A fitted model's guesses (not simulated directly).

[ML-DFT-PBEsol] YCu6Au6 (1 0 1) (Immm, No. 71): work function Φ = 4.71 eV